Every entry in this file is a machine-learned estimate of what the listed functional would return, not a calculated or measured result. Some random noise has been added.

Based on ML-predicted HSE06 hybrid DFT, the binding energy (positive if they attract) (between neutral defects) for the complex formed by indium incorporated on the germanium sublattice and phosphorus incorporated on the silicon sublattice in zinc-blende Si0.5Ge0.5 (F-43m, cubic, an ordered alloy) is estimated at 2.1 eV.
Estimated complex binding energy (neutral pair from neutral constituents, energy cost of separating the pair) for the nitrogen–zinc complex (N_C–Zn_C) in cubic diamond (C) (ML-predicted HSE06 hybrid DFT): about 5.55 eV.
With ML-predicted HSE06 hybrid DFT, the binding energy (positive if they attract) (between neutral defects) for Mn replacing Sn paired with a vacancy on the O sublattice in rutile tin(IV) oxide is about 1.9 eV.
The table lists the ML-predicted r2SCAN meta-GGA interfacial segregation energy (energy at the preferred interface site, taking the semiconductor interior as zero) for one N atom in an interstitial position at the boundary between Si(001) and a film of TiGa3 (remark: an idealized interface) as -1.5 eV.
